RhSi on GaP(110) by ML-DFT-r2SCAN -> interfacial energy 1.30 J m⁻²
NiAs2 on c-BN(110) by ML-r2SCAN with HSE06 band edges (remark: this method failed a lab check) -> n-type barrier height 2.81 eV